* Sr6AgIn in I4/mmm: ML-DFT-r2SCAN lowest bulk plasmon energy 8.0 eV
* Fe2MnAu in P4/mmm: ML-DFT-r2SCAN lowest bulk plasmon energy 14.5 eV